Surrogate-model predictions for possibly hypothetical materials (not calculations)

ML-HSE06 predicts that C₆H₇Br₂N (P2₁/c, no. 14) has an estimated band gap of 3.7 eV.
ML-HSE06 predicts that SrMg2Si2O7 (Cmcm) has an estimated band gap of 6.0 eV.